- lapieite (NiCuSbS$_{3}$), Cl-for-S substitution: ML-r2SCAN with HSE06 band edges (remark: further charges may be stable) (+1/0) thermodynamic transition level above the valence band edge 0.9 eV
- P$_{3}$PdIn$_{2}$ (Pnma, No. 62), (001) slab: ML-DFT-r2SCAN E$_{vac}$ − E$_{F}$ 4.7 eV
- bilayer CrCuTa2Se6: ML-r2SCAN+rVV10 (remark: this method failed a lab check) work of separation W$_{sep}$ 0.36 J m-2
- CrScLa$_{2}$O$_{6}$ (P2$_{1}$/c, No. 14): ML-DFT-r2SCAN ΔE$_{f}$ -3.5 eV/atom
- a-Si$_{0.53}$Ca$_{0.3}$B$_{0.1}$Al$_{0.07}$O$_{0.709}$N$_{0.604}$: ML-r2SCAN with HSE06's shift (remark: a learned potential made the glass; this method failed a lab check) estimated optical band gap (Tauc) 5.0 eV
- Fm-3m KI(100) on R-3 ZnPtF6(01-12): ML-r2SCAN+rVV10 with HSE06 band edges band offset VBM(KI) − VBM(ZnPtF$_{6}$) 2.7 eV
- Sn$_{4}$Nd$_{2}$La$_{3}$ (P2$_{1}$/c, No. 14), (100) slab: ML-DFT-r2SCAN E$_{vac}$ − E$_{F}$ 4.2 eV
- AuPtF$_{6}$ (P$\bar{1}$, No. 2): ML-r2SCAN+rVV10 rigidity modulus 14 GPa
- Y2Ni3AgSb4 (P-4m2): ML-DFT-r2SCAN ΔE$_{f}$ -0.5 eV/atom
- amorphous 31Li$_{2}$O·59.2SiO$_{2}$·9.9B$_{2}$O$_{3}$: ML-r2SCAN+rVV10 (remark: a learned potential made the glass) density 2.3 g/cm³
- largely disordered Ca$_{3}$Mo on a HfSiO$_{4}$ substrate: ML-DFT-r2SCAN (remark: a learned potential made the glass) work of adhesion W$_{ad}$ for rigid separation 3.2 J m-2
- a-Co$_{24}$Al$_{11}$Si$_{8}$B$_{57}$: ML-DFT-r2SCAN (remark: a learned potential made the glass) formation energy per atom 0.0 eV/atom
- Mo$_{3}$GdBaKO$_{12}$ (C2, No. 5): ML-DFT-r2SCAN bulk elastic modulus 58 GPa
- In$_{0.6875}$Al$_{0.25}$Ga$_{0.0625}$As$_{0.5}$P$_{0.5}$/Cd$_{0.375}$Mg$_{0.625}$Se heterojunction on a (001) InP substrate: ML-HSE06 + SOC (remark: this method failed a lab check) band offset CBM(Cd$_{0.375}$Mg$_{0.625}$Se) − CBM(In$_{0.6875}$Al$_{0.25}$Ga$_{0.0625}$As$_{0.5}$P$_{0.5}$) 0.2 eV
- Zn$_{6}$BMo$_{2}$N$_{9}$ (Pmn2$_{1}$, No. 31), (172) slab, from the bulk band edges: ML-DFT-HSE06 E$_{vac}$ − E$_{VBM}$ 6.1 eV
- AlSbTeS$_{2}$ (Cmc2$_{1}$, No. 36): ML-DFT-HSE06 optical permittivity ε$_{opt}$ 9
- Hf$_{2}$MgYN$_{4}$ (Imma, No. 74), (101) slab: ML-r2SCAN+rVV10 surface energy 1.8 J m-2
- rhombohedral Al$_{2}$O$_{3}$(01$\bar{1}$2) on trigonal BaMg$_{2}$P$_{2}$(10$\bar{1}$1): ML-r2SCAN+rVV10 (remark: this method failed a lab check) W$_{sep}$ 0.9 J m-2
- V$_{2}$O$_{5}$(001) with a Pd(001) overlayer: ML-r2SCAN+rVV10 with HSE06 band edges n-type SBH 0.5 eV
- Ga$_{4}$Zr$_{8}$CN$_{3}$ (P$\bar{3}$m1, No. 164): ML-DFT-r2SCAN bulk elastic modulus 149 GPa
- TiCuRhZn (F-43m): ML-DFT-r2SCAN bulk elastic modulus 175 GPa
- Ca2GaNbO6 (Fm-3m): ML-DFT-r2SCAN low-frequency dielectric constant 43
- Zr9Mn2Be6Fe4 (R-3m): ML-DFT-r2SCAN free-carrier plasma frequency 1.9 eV
- IrCa$_{6}$Ba (C2/c, No. 15), pair of Ca_Ba and Ba_Ca antisite defects, charge: 0: ML-DFT-r2SCAN energy cost of swapping two nearby atoms 0.1 eV
- HfSi$_{2}$(101) with a CuPd(110) overlayer: ML-r2SCAN+rVV10 (remark: this method failed a lab check) W$_{sep}$ 3.6 J m-2
- ScSmSnF6 (P3m1): ML-r2SCAN+rVV10 (remark: without LO-TO splitting) top zone-centre optical mode 492 cm^-1
- tetragonal Hf$_{3}$Si$_{2}$(100) on hexagonal ZrTe(10$\bar{1}$0): ML-r2SCAN+rVV10 (remark: this method failed a lab check) W$_{sep}$ 1.7 J m-2
- CuBaTeO (P2$_{1}$, No. 4): ML-r2SCAN+U hole eff. mass 1.1 mₑ
- Al$_{2}$SrLi (Cmcm, No. 63), (010) slab: ML-r2SCAN+rVV10 E$_{vac}$ − E$_{F}$ 2.4 eV
- Si$_{4}$O$_{8}$P (P$\bar{4}$m2, No. 115): ML-GW (G₀W₀@r2SCAN) estimated band gap E$_{g}$ 5.3 eV
- amorphous 58.9ZnO·22.7Ga$_{2}$O$_{3}$·18.4ZrO$_{2}$: ML-r2SCAN+rVV10 (remark: a learned potential made the glass) formation energy per atom -2.1 eV/atom
- cubic CaO(100) on orthorhombic BaTiO$_{3}$(100): ML-r2SCAN+rVV10 (remark: this method failed a lab check) W$_{sep}$ 1.3 J m-2